Rough figures, taken from calculations and perturbed at random

approximate HSE06 predicts that F on O's site next to La on Hf's site in HfO2 [Pca21] has a binding energy Eb for EF at midgap (> 0 is attractive) of 0.24 eV. approximate r²SCAN predicts that Ge_i migration in 3C-SiC (+4 charge state) has a migration barrier in all three dimensions of 4.14 eV.